Within ML-RPBE, the (30-1) surface of HfZr2Ni4Bi2Sb2 (C2) is found to have an E<sub>ad</sub> of C using RPBE of 2.4 eV.
A (1 0 0) slab of monoclinic Li<sub>8</sub>Th<sub>3</sub>ZrS<sub>12</sub> (lithium thorium zirconium sulfide) (P2, #3) was studied in an ML model of the study of adsorption in HSE06 (starting from r2SCAN's structures), where its E<sub>ads</sub> of CO (HSE06) equals -0.4 eV.